crystal & functional & remark & ideal work of separation (W_sep) [J m-2] \\
\hline
I4/mmm Ba2HfS4(001) on Pnma LaFeO3(100) & ML-r²SCAN+rVV10 & this method failed a lab check & 0.90 \\